Estimated by a model fitted to DFT

Calculations on In occupying one Al site adjacent to the S_O substitutional defect in alpha-Al2O3 [R-3c] with ML-estimated HSE06 (remark: shallow levels aren't counted) yield a E(0/-2) − E_VBM of 7.47 eV.
Calculations on nickel at a silicon site paired with tantalum substituting for silicon in hafnon, HfSiO4 with surrogate HSE06 (remark: shallow levels aren't counted) yield a E(-2/-3) − E_VBM of 6.39 eV.
Calculations on gallium replacing boron next to a vanadium interstitial in cubic BAs with surrogate DFT-HSE06 (remark: shallow levels aren't counted) yield a (+/0) charge transition level above the VBM of 1.39 eV.
Calculations on a phosphorus atom occupying an aluminum site next to an extra, interstitial carbon atom in wurtzite AlN with ML-estimated HSE06 (remark: shallow levels aren't counted) yield a thermodynamic 0/-2 level above the valence band of 4.78 eV.
Calculations on a nearest-neighbor pair of arsenic substituting for oxygen and an Al_Ga substitution in β-Ga2O3 with surrogate HSE06 (remark: shallow levels aren't counted) yield a +3/+1 level, VBM-referenced of 1.76 eV.
Calculations on Y on W's site next to interstitial N in bulk 2H-WS2 with surrogate HSE06 (remark: shallow levels aren't counted) yield a -1/-2 ionization level above the VBM of 1.28 eV.
Calculations on La in place of one Zr atom next to W at a Zr site in monoclinic ZrO2 with surrogate HSE06 (remark: shallow levels aren't counted) yield a transition level for +2/+1 relative to the VBM of 0.44 eV.
Calculations on titanium substituting for boron beside calcium on the boron site in bulk hexagonal BN with ML-predicted HSE06 (remark: shallow levels aren't counted) yield an energy of the +2/+1 transition above the valence band top of 0.55 eV.
With ML-estimated HSE06, we obtain for a nearest-neighbor pair of Y substituting for Sn and W substituting for Sn in rutile SnO2 (remark: shallow levels aren't counted) a ε(+2/+1) referenced to the valence band edge of 0.01 eV.
Calculations on one Sr atom in place of a host Hf atom directly beside a single Ni interstitial in monoclinic HfO2 [P21/c] with surrogate HSE06 (remark: shallow levels aren't counted) yield a transition level above valence band (-1/-2) of 3.76 eV.
With surrogate HSE06, we obtain for a complex of Ti replacing an Y atom and a H_i interstitial in bixbyite Y2O3 (remark: shallow levels aren't counted) a position of the +2/0 level above the VBM of 3.21 eV.
Calculations on interstitial fluorine beside substitutional carbon on the tellurium sublattice in zinc-blende CdTe [F-43m] with surrogate HSE06 (remark: shallow levels aren't counted) yield a -1/-3 level relative to the VBM of 1.13 eV.